Throughout this document, values are a machine-learned model's estimates of what the named functional would produce, not calculations or measurements. Some random noise has been added.

Checked the ML-predicted hybrid DFT (HSE06) association energy for neutral pair from neutral constituents (positive if bound) for a nearest-neighbor Fe_{Si}–La_{Si} pair in diamond cubic Si (Fd-3m, cubic) and got 2.0 eV.
For a system consisting of a defect pair of arsenic on the oxygen site and a gold interstitial in monoclinic ordered Hf0.5Zr0.5O2 (Pc, monoclinic, ordered alloy structure), the ML-predicted hybrid DFT (HSE06) binding energy Eb (neutral pair from neutral constituents, positive means attraction) is 1.4 eV.
Using ML-predicted hybrid DFT (HSE06), we find that the binding energy of the complex (energy released on pairing) for neutral defects for the O-N pair (O_i–N_O) in α-tin monoxide is about 0.1 eV.
The dopant segregation energy (positive if the dopant prefers the semiconductor interior to every interface site) for one niobium atom in an interstitial position at the interface that germanium(110) forms with iron germanide (remark: an idealized interface), according to ML-predicted DFT (r2SCAN), is -4.13 eV.
The value we adopt for the ML-predicted hybrid DFT (HSE06) binding energy E_b (neutral pair from neutral constituents, energy released on pairing) of a nearest-neighbor Sb_C–Co_i pair in zinc blende SiC is about 0.6 eV.
Checked the ML-predicted r2SCAN+rVV10 film-substrate work of separation (including relaxation, with the impurity remaining on the surface where it is more stable) for chromium(110) on orthorhombic perovskite-structured lanthanum scandate (100) with 4.4e14 atoms/cm² of sulfur trapped beneath the film (remark: this method failed a lab check: a work of adhesion's change between two substrates) and got about 1.2 J m⁻².
In the ML-predicted hybrid DFT (HSE06) description of a dopant-vacancy complex of composition CB3V in diamond-cubic Ge (Fd-3m), the overall cluster binding energy (all species neutral, positive when more stable than the fully separated parts) is about 0.4 eV.
If ML-predicted hybrid DFT (HSE06) is used for the aluminum–carbon complex (Al(Ce)–C(i)) in ceria (CeO2), the resulting binding energy E_b (positive if bound) for neutral pair from neutral constituents is 3.3 eV.
With ML-predicted hybrid DFT (HSE06), the pair binding energy (positive if bound) for neutral defects for a pair made of Ta at an interstitial site and Ru at an interstitial site in AlAs is 1.6 eV.
Turning to one gallium atom in place of a host Si atom at the junction of cobalt monosilicide and silicon(111) (remark: an idealized interface), the ML-predicted DFT (r2SCAN) segregation energy (negative when the best interface site is more stable than a site inside the semiconductor) amounts to -1.2 eV.
ML-predicted hybrid DFT (HSE06) predicts the neutral-interstitial binding energy for the chromium interstitial held at the Zn4V complex in diamond cubic Si (Fd-3m) to be 2.3 eV.
The segregation energy (dopant energy at the best interface site minus that inside the semiconductor) for substitutional gallium at the interface of molybdenum disilicide (MoSi2 type) on germanium(110) (remark: an idealized interface), according to ML-predicted DFT (r2SCAN), is -0.4 eV.
In ML-predicted hybrid DFT (HSE06), the binding energy (positive if they attract) (between neutral defects) associated with Pt on Ge's site next to Sr on Si's site in zinc-blende SiGe (F-43m, an ordered alloy) is 1.2 eV.
For the interfacial segregation energy of a substitutional tellurium atom at the interface of silicon(111) with an overlayer of Pt2Ge (remark: an idealized interface), ML-predicted DFT (r2SCAN) yields -1.61 eV.
Note on substitutional gallium on the Si site at an interface site in the La3In/silicon(100) stack (remark: an idealized interface): interface segregation energy with ML-predicted DFT (r2SCAN) is -1.4 eV.
The interfacial segregation energy for the platinum (fcc)/silicon(100) interface with an interstitial platinum atom (remark: an idealized interface), according to ML-predicted DFT (r2SCAN), is -2.12 eV.
